cubic Laves phase YNi2(110) deposited on α-Bi2Ti4O11(100) was studied in ML-r2SCAN+rVV10 (remark: this method failed a lab check), where its interface separation energy equals 2.86 J m⁻². Within ML-r2SCAN+rVV10, orthorhombic strontium carbonate (101) deposited on fcc copper(100), lattice match 3 (remark: this method failed a lab check) is found to have an interface separation energy of 0.73 J m⁻². tetragonal MnIr(110) deposited on tetragonal Ir3Si(001) was studied in ML-r2SCAN+rVV10 (remark: this method failed a lab check), where its interface separation energy equals 5.62 J m⁻². cubic strontium fluoride (110) deposited on hexagonal indium nitride (10-10), lattice match 2 was studied in ML-r2SCAN+rVV10 (remark: this method failed a lab check), where its interface separation energy equals 0.81 J m⁻². Within ML-r2SCAN+rVV10, cubic cadmium fluoride (111) deposited on cubic barium selenide (100) (remark: this method failed a lab check) is found to have an interface separation energy of 0.67 J m⁻². cubic silicon(100) deposited on rhombohedral copper aluminum oxide (01-12) was studied in ML-r2SCAN+rVV10 (remark: this method failed a lab check), where its interface separation energy equals 1.25 J m⁻². Within ML-r2SCAN+rVV10, P63/mmc Zr(0001) on P-421m BaTe3(001) (remark: this method failed a lab check) is found to have an interface separation energy of 2.74 J m⁻². Within ML-r2SCAN+rVV10, orthorhombic germanium monosulfide (100) deposited on cubic ruthenium diselenide (100), lattice match 2 (remark: this method failed a lab check) is found to have an interface separation energy of 0.58 J m⁻². Within ML-r2SCAN+rVV10, cubic cesium chloride (110) deposited on hexagonal zinc sulfide (0001)A [4H polytype] (remark: this method failed a lab check) is found to have an interface separation energy of 0.37 J m⁻². Pbam Ru5Si3(010) on P-3m1 CaMg2Sb2(0001) was studied in ML-r2SCAN+rVV10 (remark: this method failed a lab check), where its interface separation energy equals 2.03 J m⁻². hexagonal titanium(10-10) deposited on cubic cesium hexachloroplatinate (111) was studied in ML-r2SCAN+rVV10 (remark: this method failed a lab check), where its interface separation energy equals 2.19 J m⁻². cubic Mo3Ga(100) deposited on rhombohedral iridium trifluoride (10-11) was studied in ML-r2SCAN+rVV10 (remark: this method failed a lab check), where its interface separation energy equals 3.41 J m⁻². body-centered cubic sodium(110) deposited on tetragonal lanthanum oxytelluride (102) was studied in ML-r2SCAN+rVV10 (remark: this method failed a lab check), where its interface separation energy equals 0.53 J m⁻². cubic cadmium selenide (110) deposited on cubic germanium(110), lattice match 3 was studied in ML-r2SCAN+rVV10 (remark: this method failed a lab check), where its interface separation energy equals 1.25 J m⁻². Within ML-r2SCAN+rVV10, orthorhombic bismuth indate (110) deposited on polar orthorhombic zirconia(100) (remark: this method failed a lab check) is found to have an interface separation energy of 1.59 J m⁻². Fm-3m NiSi2(111) on P41212 Ti5Si4(100), fit 2 was studied in ML-r2SCAN+rVV10 (remark: this method failed a lab check), where its interface separation energy equals 2.95 J m⁻². Fm-3m NiSi2(110) on P63mc BeO(11-20) was studied in ML-r2SCAN+rVV10 (remark: this method failed a lab check), where its interface separation energy equals 0.39 J m⁻². Pm-3m ThRh3(100) on Fm-3m Au(111), fit 3 was studied in ML-r2SCAN+rVV10 (remark: this method failed a lab check), where its interface separation energy equals 3.39 J m⁻². Within ML-r2SCAN+rVV10, cubic copper(I) iodide (110) deposited on tetragonal TiGa3(101) (remark: this method failed a lab check) is found to have an interface separation energy of 1.24 J m⁻². D88 pentatitanium trisilicide (10-10) deposited on monoclinic CuAl(11-2) was studied in ML-r2SCAN+rVV10 (remark: this method failed a lab check), where its interface separation energy equals 3.65 J m⁻². Within ML-r2SCAN+rVV10, cubic zinc diselenide (110) deposited on body-centered cubic lithium(100) (remark: this method failed a lab check) is found to have an interface separation energy of 2.94 J m⁻². Within ML-r2SCAN+rVV10, orthorhombic dicalcium silicate (010) deposited on Td-TaIrTe4(001) (remark: this method failed a lab check) is found to have an interface separation energy of 0.39 J m⁻². orthorhombic CsS(010) deposited on t-HfO2(001) was studied in ML-r2SCAN+rVV10 (remark: this method failed a lab check), where its interface separation energy equals 0.61 J m⁻². monoclinic Bi2Se3O10(110) deposited on monoclinic SrBiO3(011) was studied in ML-r2SCAN+rVV10 (remark: this method failed a lab check), where its interface separation energy equals 0.78 J m⁻². tetragonal titanium trialuminide (101) deposited on orthorhombic ruthenium diantimonide (101) was studied in ML-r2SCAN+rVV10 (remark: this method failed a lab check), where its interface separation energy equals 2.96 J m⁻². Within ML-r2SCAN+rVV10, hexagonal cadmium sulfide (11-20) deposited on cubic lanthanum antimonide (100) (remark: this method failed a lab check) is found to have an interface separation energy of 0.70 J m⁻². Within ML-r2SCAN+rVV10, rhombohedral aluminum fluoride (01-12) deposited on defect chalcopyrite zinc aluminum telluride (001) (remark: this method failed a lab check) is found to have an interface separation energy of 0.50 J m⁻². Within ML-r2SCAN+rVV10, tetragonal magnesium fluoride (110) deposited on cubic tantalum nitride (100) (remark: this method failed a lab check) is found to have an interface separation energy of 0.88 J m⁻². L12 NbRh3(100) deposited on orthorhombic silver(III) oxide (010) was studied in ML-r2SCAN+rVV10 (remark: this method failed a lab check), where its interface separation energy equals 6.78 J m⁻². Within ML-r2SCAN+rVV10, orthorhombic germanium monosulfide (001) deposited on orthorhombic scandium aluminate (110) (remark: this method failed a lab check) is found to have an interface separation energy of 0.74 J m⁻². Within ML-r2SCAN+rVV10, fcc copper(100) deposited on orthorhombic RbO(011) (remark: this method failed a lab check) is found to have an interface separation energy of 0.44 J m⁻². orthorhombic potassium triselenide (100) deposited on orthorhombic GeAsSe(001) was studied in ML-r2SCAN+rVV10 (remark: this method failed a lab check), where its interface separation energy equals 0.21 J m⁻².